- Y$_{2}$Cu$_{3}$In$_{5}$ [C2/m, no. 12]: ML-r2SCAN resistivity ρ at 300 K 26.1 μΩ-cm
- Al2Zn9InAg18 [P-62c]: ML-r2SCAN resistivity ρ at 300 K 9.6 μΩ-cm
- Y2Zr3Ta5C5N5 [P4/mmm]: ML-r2SCAN resistivity ρ at 300 K 37.8 μΩ-cm
- Ta$_{5}$Nb$_{4}$Pd [P4/mmm, no. 123]: ML-r2SCAN resistivity ρ at 300 K 27.3 μΩ-cm
- Co$_{2}$Ir$_{3}$ [P6$_{3}$/mmc, no. 194]: ML-r2SCAN resistivity ρ at 300 K 12.9 μΩ-cm
- BaGa$_{2}$ [Imma, no. 74]: ML-PBEsol resistivity ρ at 300 K 53 μΩ-cm
- TiGe [P213]: ML-PBEsol+SOC resistivity ρ at 300 K 45.9 μΩ-cm
- TaPtTe$_{3}$ [R-3m, no. 166]: ML-r2SCAN resistivity ρ at 300 K 98 μΩ-cm